Estimates for ideal, clean interfaces

At the ML-predicted r2SCAN+rVV10 level, a film of Ni(001) on rock salt-structured NaCl(001) (remark: this method failed a lab check: a work of adhesion's change between two substrates) shows an ideal work of separation of 0.56 J/m². At the ML-predicted r2SCAN+rVV10 level, Pnma Bi2S3(100) on Pm-3m RbCaF3(110) shows an ideal work of separation of 0.37 J/m². According to ML-predicted r2SCAN+rVV10, orthorhombic LaGaO3(001)/orthorhombic Ag2SiO3(001) has an ideal work of separation of 0.89 J/m². According to ML-predicted r2SCAN+rVV10, trigonal Tm2O2S(0001)/cubic FeSi(100) has an ideal work of separation of 1.75 J/m².